Surrogate-model predictions

Within ML-predicted r2SCAN, Ca atom at an interstitial site carrying total charge +2 in Y3Al5O12 (Ia-3d) (garnet) is found to have a migration barrier of 0.89 eV.
Ta_Si–V_Si pair carrying total charge +1 in SiC (P63mc) (4H) was studied in surrogate HSE06, where its migration barrier equals 6.15 eV.
Within estimated HSE06, vacancy-mediated Te diffusion in HfO2 (P21/c) (monoclinic, on O's site, paired with a vacancy of O, charge +2) is found to have a migration energy of 2.98 eV.
Within estimated r2SCAN, Zr on interstitial sites, q = +2 in wurtzite BeO is found to have a long-range migration barrier of 2.03 eV.
Within ML-predicted HSE06, the Nb_Zn-V_Zn pair in charge state +1 in wurtzite ZnO is found to have a migration barrier of 1.77 eV.
Interstitial Sn diffusion in ZnSe (F-43m) (zinc-blende, charge +2) was studied in ML-predicted HSE06, where its energy barrier for diffusion (excluding formation) equals 1.04 eV.
Within ML-r2SCAN, Nb on Ga moving with a neighbouring V_Ga with charge -2 in GaP (F-43m) (zinc-blende) is found to have a kinetic barrier to long-range diffusion of 2.19 eV.
Within ML-HSE06, interstitial Co diffusion in ZrO2 (P21/c) (monoclinic, charge +1) is found to have a rate-limiting migration barrier of 2.82 eV.
Within ML-predicted HSE06, the +1 state of Ge interstitial in AlAs (F-43m) (zinc-blende) is found to have an activation energy for migration of 1.13 eV.
Fe on the Ti site paired with a Ti vacancy with charge -3 in anatase TiO2 was studied in ML-predicted HSE06, where its migration barrier equals 2.28 eV.
The +2 state of Pd_int in zinc-blende CdTe was studied in ML-r2SCAN, where its activation energy for migration equals 0.67 eV.
Within surrogate HSE06, the Ag interstitial, q = +2 in In2O3 (bixbyite) is found to have a long-range migration barrier of 1.2 eV.
Interstitial germanium diffusion in GaSb (F-43m) (zinc-blende, charge 0) was studied in ML-predicted HSE06, where its long-range migration barrier equals 0.63 eV.
Within estimated HSE06, interstitially diffusing Al carrying total charge -1 in α-quartz SiO2 is found to have a migration barrier of 1.42 eV.
The Zr interstitial with charge 0 in Al2O3 (R-3c) (corundum) was studied in ML-predicted HSE06, where its rate-limiting migration barrier equals 2.28 eV.
The Zn interstitial, q = 0 in β-Si3N4 was studied in surrogate r2SCAN, where its kinetic barrier to long-range diffusion equals 0.14 eV.
The +2 state of interstitial Pt atoms in rhombohedral YOF was studied in ML-r2SCAN, where its migration barrier equals 2.04 eV.
Within ML-estimated r2SCAN, the +3 state of Fe(i) in SnO (P4/nmm) (tetragonal) is found to have an energy barrier for diffusion (excluding formation) of 0.76 eV.
Zr_i(+3) in GaN (wurtzite) was studied in estimated r2SCAN, where its long-range migration barrier equals 1.65 eV.
Within ML-predicted r2SCAN, the 0 state of vacancy-mediated Te_O (V_O partner) in LiTaO3 (rhombohedral) is found to have a diffusion barrier of 3.45 eV.
Cl_O bound to a nearest-neighbour O vacancy in charge state +1 in Y2O3 (Ia-3) (bixbyite) was studied in ML-r2SCAN, where its diffusion barrier equals 2.69 eV.
P on interstitial sites carrying total charge 0 in GaAs (zinc-blende) was studied in surrogate HSE06, where its activation energy for migration equals 0.78 eV.
Within ML-estimated r2SCAN, Au in interstitial configuration in charge state +3 in LaAlO3 (R-3c) (rhombohedral) is found to have a migration barrier of 2.16 eV.
Within ML-predicted r2SCAN, Ru substituting Ge and migrating via a Ge vacancy in charge state +1 in germanium is found to have a migration barrier of 1.23 eV.
Within ML-r2SCAN, the Ca_Si–V_Si complex carrying total charge 0 in silicon is found to have a migration barrier of 2.4 eV.
Diffusing S interstitials [+1] in diamond was studied in ML-estimated HSE06, where its activation energy for migration equals 3.4 eV.
Within estimated r2SCAN, interstitial H atoms in NiSi (orthorhombic) is found to have a rate-limiting migration barrier of 0.54 eV.
Within ML-predicted r2SCAN, Co_i [+3] in hafnon, HfSiO4 is found to have a rate-limiting migration barrier of 1.01 eV.